{"compound": "In1 La1 Se5 Sr2", "space_group": "Cmc2_1", "method": "ML-r2SCAN+rVV10", "electron effective mass along the c axis [m0]": 0.280}
{"compound": "Ca1 Mg1 O7 P2", "space_group": "Imma", "method": "ML-r2SCAN meta-GGA", "electron effective mass along the c axis [m0]": 0.50}
{"compound": "H4 N2 O1 Sn6", "space_group": "P2_1/c", "method": "ML-r2SCAN+rVV10", "electron effective mass along the c axis [m0]": 0.69}
{"compound": "K2 O8 P2 Sb1", "space_group": "P-3", "method": "ML-r2SCAN+U", "electron effective mass along the c axis [m0]": 6.1}
{"compound": "LiCaPaF8", "space_group": "Pmmm", "method": "ML-r2SCAN meta-GGA", "electron effective mass along the c axis [m0]": 28.1}
{"compound": "Li3 O14 Ta4 V1", "space_group": "R-3c", "method": "ML-r2SCAN meta-GGA", "electron effective mass along the c axis [m0]": 1.27}
{"compound": "Mo1 O7 Sr1 W1", "space_group": "P2_1/c", "method": "ML-r2SCAN meta-GGA", "electron effective mass along the c axis [m0]": 7.2}
{"compound": "Al1 Ga2 Ru2 Sb1 Te1", "space_group": "P-1", "method": "ML-r2SCAN meta-GGA", "electron effective mass along the c axis [m0]": 0.59}
{"compound": "In1 O6 Sn2 Ta1", "space_group": "C2/m", "method": "ML-r2SCAN meta-GGA", "electron effective mass along the c axis [m0]": 0.52}
{"compound": "ordered Rb0.5K0.5Se0.5S0.5", "space_group": "R-3m", "method": "ML-r2SCAN+rVV10", "electron effective mass along the c axis [m0]": 0.252}
{"compound": "InAl4Sb5", "space_group": "Imm2", "method": "ML-r2SCAN+rVV10", "electron effective mass along the c axis [m0]": 0.43}
{"compound": "Ag1 Cl5 Cs1 Y1", "space_group": "C2/c", "method": "ML-r2SCAN+rVV10", "electron effective mass along the c axis [m0]": 0.62}
{"compound": "Ge8 Mg3 P4 Se21", "space_group": "Pc", "method": "ML-r2SCAN meta-GGA", "electron effective mass along the c axis [m0]": 0.90}
{"compound": "Be1 Cs1 Lu1 Te3", "space_group": "P-1", "method": "ML-r2SCAN+rVV10", "electron effective mass along the c axis [m0]": 0.97}
{"compound": "F2 S1 Zr1", "space_group": "Pmma", "method": "ML-r2SCAN meta-GGA", "electron effective mass along the c axis [m0]": 2.52}
{"compound": "KLaV2O7", "space_group": "Pnma", "method": "ML-r2SCAN meta-GGA", "electron effective mass along the c axis [m0]": 6.7}